Cu2NiF5 (No. 55) | ML-r²SCAN+U | net magnetization: 0.175 μ_B/atom
Sc3Rh2Ag (No. 123) | ML-DFT (r2SCAN) | net magnetization: 0.000 μ_B/atom